Machine-learning estimates, not calculations

Ta2Se3(10-1) (P21/m) on a Mo5Ge3(100) (I4/mcm) substrate was studied in ML-estimated r2SCAN+rVV10, where its work of separation equals 1.19 J/m².
aluminum(111) (Fm-3m) on a CuBS2(110) (I-42d) substrate was studied in ML-estimated r2SCAN+rVV10 (remark: this method failed a lab check: work of separation), where its work of separation equals 0.63 J/m².
Within ML-estimated r2SCAN+rVV10, tin(101) (I41/amd) on an yttrium phosphate (100) (I41/amd) substrate (remark: this method failed a lab check: work of separation) is found to have a work of separation of 0.46 J/m².
Within ML-estimated r2SCAN+rVV10, cesium(110) (Im-3m) on an ErMg(100) (Pm-3m) substrate is found to have a work of separation of 0.59 J/m².
tantalum nitride (10-11) (P-62m) on a TmTl(110) (Pm-3m) substrate was studied in ML-estimated r2SCAN+rVV10, where its work of separation equals 2.62 J/m².
bismuth oxychloride (001) (P4/nmm) on a lanthanum disilicate (011) (P21/c) substrate was studied in ML-estimated r2SCAN+rVV10, where its work of separation equals 0.33 J/m².
Within ML-estimated r2SCAN+rVV10, titanium(10-10) (P63/mmc) on a sodium selenide (111) (Fm-3m) substrate (remark: this method failed a lab check: work of separation) is found to have a work of separation of 0.94 J/m².
Within ML-estimated r2SCAN+rVV10, alumina(11-23) (R-3c) on a RbAgO(110) (I4/mmm) substrate is found to have a work of separation of 1.04 J/m².
gadolinium antimonide (100) (Fm-3m) on an YZn(100) (Pm-3m) substrate was studied in ML-estimated r2SCAN+rVV10, where its work of separation equals 2.22 J/m².
Within ML-estimated r2SCAN+rVV10, tin(IV) fluoride (001) (I4/mmm) on a calcium zirconate (010) (Pnma) substrate is found to have a work of separation of 0.78 J/m².
Within ML-estimated r2SCAN+rVV10, lithium(110) on boron nitride (110) (zinc blende type) (remark: this method failed its lab check) is found to have a work of separation of 1.46 J/m².
tantalum nitride (11-20) (P-62m) on a FeNi3(110) (Pm-3m) substrate was studied in ML-estimated r2SCAN+rVV10, where its work of separation equals 2.94 J/m².
P-62m TaN(10-10) on Im-3m Mo(110) was studied in ML-estimated r2SCAN+rVV10, where its work of separation equals 4.7 J/m².
Within ML-estimated r2SCAN+rVV10, ScPt3(100) (Pm-3m) on a silver copper sulfide (110) (Cmcm) substrate (remark: this method failed a lab check: work of separation) is found to have a work of separation of 2.3 J/m².
Ti8Se3(001) (C2/m) on a ZrNi3(10-10) (P63/mmc) substrate was studied in ML-estimated r2SCAN+rVV10, where its work of separation equals 3.56 J/m².
Within ML-estimated r2SCAN+rVV10, Fm-3m Ca(110) on Fm-3m ThN(111) is found to have a work of separation of 1.84 J/m².